Neural-network predictions for materials that may not exist:

We ran ML-r2SCAN meta-GGA on Hf$_7$Pd$_{35}$Te$_{12}$ in I4/mmm, no. 139 and found that its elastic modulus c$_{66}$ is 45 GPa.
When Sr$_5$Zn$_4$ in C2/m, no. 12 is calculated with ML-r2SCAN meta-GGA, the interband ε$_2$ at 0.75 eV is 45.
When Cs$_3$Rb$_2$AuSb$_2$ in R$\bar{3}$m, no. 166 is calculated with ML-r2SCAN+rVV10, the energy separation between the two highest valence bands is 0.04 eV.
We ran ML-r2SCAN+rVV10 on Bi16MoSb15Se47I in Cm and found that its largest site-resolved magnetic moment is 1.9 Bohr magnetons.
We ran ML-HSE06 hybrid DFT on LiRa2AlS4 in P21/m and found that its n is 2.1.
When NbS in R$\bar{3}$m, no. 166 is calculated with ML-r2SCAN+rVV10, the mass per unit volume is 5.9 g/cm³.
When Ba4Pt3Ag in Pmm2 is calculated with ML-r2SCAN meta-GGA, the elastic modulus c$_{13}$ is 28 GPa.
When the Ga$_{0.4375}$Al$_{0.5625}$As/GaP$_{0.375}$As$_{0.625}$ interface, (110) orientation, at the in-plane lattice constant of GaAs$_{0.25}$P$_{0.75}$ is calculated with ML-HSE06 + SOC, the predicted E$_g$(first layer) is 1.4 eV.
When Li$_8$GdO$_6$ in R$\bar{3}$, no. 148 is calculated with ML-r2SCAN meta-GGA, the minimum unscreened ħω_p over polarizations is 0.9 eV.
When NaEr(SO$_4$)$_2$ in P2$_1$/m, no. 11 is calculated with ML-r2SCAN meta-GGA, the highest LO phonon frequency at Γ is 1313 1/cm.
When BaGeSi$_3$O$_9$ in P$\bar{6}$c2, no. 188 is calculated with ML-DD-r2SCANH with spin-orbit coupling, the offset of the lowest direct gap above the band gap computed with DD-r²SCANH is 0.25 eV.
When Sr6AsP3 in R3 (at 300 K) is calculated with ML-r2SCAN+rVV10, the cutoff frequency for 90% of the phonon heat transport is 88 1/cm.
We ran ML-r2SCAN meta-GGA on HfIr$_2$W$_5$N$_2$ in Cmmm, no. 65 and found that its DOS at E$_F$ is 0.42 per eV per atom.
We ran ML-r2SCAN meta-GGA on LaO6SbSn in P312 and found that its elastic modulus c$_{12}$ is 132 GPa.
When SrMgSi$_2$P$_4$ in I$\bar{4}$, no. 82 is calculated with ML-r2SCAN+rVV10 shifted to the HSE06 gap, the photon energy at which the direct absorption coefficient reaches 10 μm⁻¹ is 2.8 eV.
When the (010) surface of SrLaCuS3 in Cmcm is calculated with ML-r2SCAN+rVV10, the occupied surface-state energy relative to the VBM is 0.27 eV.